Estimates, from a fitted model

ML-estimated bulk modulus K [GPa]:
K4Be3V6Te2S18 = 23
Sr(AuS)2 = 44
LuCo4PbO7 = 130
Rb2Fe2Cu4Si4O15 = 80
Cs4Cr2O5 = 35
Sn(WO4)2 = 71
Ta2LaRuSn2 = 120
RbInSiO4 = 67
Ca2Gd2Si4O13 = 120
CsP3 = 12
Bi4ZnS8 = 46
Ho2Cr15Co2 = 150
BaMg(SiO3)2 = 80
SrPr2Sc2O7 [No. 139] = 150
TmZn2Pt3 = 160
Al3Sc0.9Ta0.1 = 90
EuSi2NiO6 = 110
CoH2SeO5 = 47
CoPLi = 66
ZnRuRhFe = 200
AuSBr [Pmmn] = 18
TbP2Ru2 = 140
AlAsS4 [No. 2] = 18
Li0.28Na0.12CoO2 = 100
CaP6 = 41
CeTe3Hg = 38
Zr5CrSiO5 = 170
Bi1.3Sb0.7Pt [Pa-3] = 130
Fe3Ge3Bi2O12 = 80
Be2ZnO4 [No. 148] = 180
IrRh2I10 = 18
Ni2GeGa [P63/mmc] = 140